Rough figures, taken from calculations and perturbed at random

diamond-cubic Ge (space group Fd-3m), nearest-neighbor pair of an extra, interstitial O atom and a Ge vacancy / approximate HSE06 / 0/-1 level below the conduction band minimum: 0.46 eV
HfZrO4 (space group Pc), La on Zr's site next to Mg on Hf's site, an ordered alloy / approximate HSE06 (remark: the host may rearrange around La_Zr–Mg_Hf(+1); the host may rearrange around Mg_Hf(+1); a lower state of Mg_Hf(+1) may be missing) / binding energy (positive if they attract) (La_Zr(0) + Mg_Hf(+1) → La_Zr–Mg_Hf(+1)): 1.2 eV
monoclinic HfO2 (space group P21/c), Al on Hf's site next to interstitial F / approximate HSE06 (remark: Al_Hf–F_i(0) can rearrange into a lower defect; Al_Hf–F_i can rearrange into a lower defect) / position of the 0/-2 level above the VBM: 1.75 eV
Si (space group Fd-3m), nitrogen migration by the interstitial mechanism, diamond-cubic, charge +1 / approximate r2SCAN (remark: The lowest form's or the saddle's largest moves, in the smaller cell and then in HSE06, add up to over 0.8 Å, so HSE06's value is less sure) / long-range migration barrier (along [0 1 1]): 1.06 eV
monoclinic ZrO2, nearest-neighbor pair of substitutional Ti on the Zr sublattice and Ge at a Zr site / approximate HSE06 / complex binding energy, Ge_Zr(-2) + Ti_Zr(0) → Ge_Zr–Ti_Zr(-2): 0.01 eV
In2O3 (space group Ia-3), Pd interstitial carrying total charge +2, bixbyite, unpaired electrons: 2 / approximate r2SCAN (remark: The lowest form's or the saddle's largest moves, in the smaller cell and then in HSE06, add up to over 0.8 Å, so HSE06's value is less sure; If the spin changes on the way, to 0 unpaired electrons, the barrier in r2SCAN could be as low as 1.35 eV; If the spin changes on the way, to 0 unpaired electrons, the barrier in HSE06 could be as low as 1.25 eV) / hopping barrier for long-range diffusion (in all three dimensions): 1.46 eV
4H-SiC, arsenic at a silicon site next to phosphorus substituting for silicon / approximate HSE06 / binding energy when E_F lies at the conduction band's bottom: 0.35 eV
Al2O3, N_O bound to a nearest-neighbour O vacancy [-1], θ-phase / approximate HSE06 (remark: At the highest saddle the closed shell isn't the lowest electronic state) / long-range migration barrier (along [0 1 0]): 4.79 eV